Crystal & Space group & Functional & Density of states at the Fermi level [per eV per atom] \\
\hline
tetragonal Ni$_{12}$SnSb$_3$ & P4/mmm & ML-r²SCAN+rVV10 & 0.73 \\
rhombohedral Sc$_4$AgGaRu$_2$ & R$\bar{3}$m & ML-DFT (r2SCAN) & 0.514 \\
orthorhombic PtTi$_6$N$_4$ & Cmcm & ML-DFT (r2SCAN) & 0.485 \\
Rh2Zn2In & P4/mbm & ML-DFT (r2SCAN) & 0.290 \\
tetragonal Cu$_2$Mg$_5$Al & I4/mmm & ML-DFT (r2SCAN) & 0.297 \\
La2Au4Ga3In & P-4m2 & ML-DFT (r2SCAN) & 0.513 \\
orthorhombic TiMoSi$_3$ & Cmcm & ML-DFT (r2SCAN) & 0.316 \\
trigonal Li$_2$Ga & P3m1 & ML-DFT (r2SCAN) & 0.209 \\
tetragonal NbRh$_2$GeIr & P4/nmm & ML-DFT (r2SCAN) & 0.366 \\
orthorhombic SrCdInPtAu & Cmmm & ML-DFT (r2SCAN) & 0.434 \\
rhombohedral KRh$_2$P$_2$ & R$\bar{3}$m & ML-DFT (r2SCAN) & 0.299 \\
hexagonal Y$_3$Mg$_3$RhCuGa & P$\bar{6}$ & ML-DFT (r2SCAN) & 0.77 \\
hexagonal Zr$_6$Nb$_3$C$_2$N$_7$ & P$\bar{6}$m2 & ML-DFT (r2SCAN) & 0.276 \\
rhombohedral PbOs$_3$ & R$\bar{3}$ & ML-r²SCAN+rVV10 & 0.78 \\
rhombohedral Pd$_2$Fe$_3$Sb & R$\bar{3}$m & ML-DFT (r2SCAN) & 0.622 \\
rhombohedral Ti$_4$TaNi$_5$Sn$_5$ & R3m & ML-DFT (r2SCAN) & 0.319 \\
tetragonal ZrMnIn$_5$ & P4/mmm & ML-DFT (r2SCAN) & 0.379 \\
Ca2AlAg & Amm2 & ML-DFT (r2SCAN) & 0.682 \\
orthorhombic VNiIrPt & Pmmm & ML-DFT (r2SCAN) & 0.73 \\
YScCu2Ga2 & P-3m1 & ML-DFT (r2SCAN) & 0.380 \\
tetragonal CaCuGeSi$_2$ & I$\bar{4}$m2 & ML-DFT (r2SCAN) & 0.225 \\
orthorhombic YScCr$_2$V$_8$ & Pmc2$_1$ & ML-DFT (r2SCAN) & 1.04 \\
hexagonal La$_2$In$_6$Si$_3$ & P$\bar{6}$2m & ML-DFT (r2SCAN) & 0.455 \\
orthorhombic Ni$_5$LuO$_4$(BO$_3$)$_2$ & Pmc2$_1$ & ML-r²SCAN+U & 0.141 \\
Sr2Zn2SbAs4Pd8 & P2/m & ML-DFT (r2SCAN) & 0.436 \\
trigonal AgNiSe$_2$ & P$\bar{3}$1c & ML-DFT (r2SCAN) & 0.341 \\
cubic La$_4$MgIn & F$\bar{4}$3m & ML-DFT (r2SCAN) & 1.08 \\
tetragonal CaNi$_2$Bi$_2$ & I4/mmm & ML-DFT (r2SCAN) & 0.501 \\
trigonal Ti$_2$CTeSe & P3m1 & ML-r²SCAN+rVV10 & 0.278 \\
orthorhombic Hf$_4$Mg$_4$GaFe$_2$Ir & Amm2 & ML-DFT (r2SCAN) & 0.620 \\
rhombohedral ordered TaAl$_{0.5}$Ga$_{0.5}$Ru$_4$ & R3 & ML-DFT (r2SCAN) & 0.85 \\
orthorhombic NdAuO & Pmn2$_1$ & ML-DFT (r2SCAN) & 0.089 \\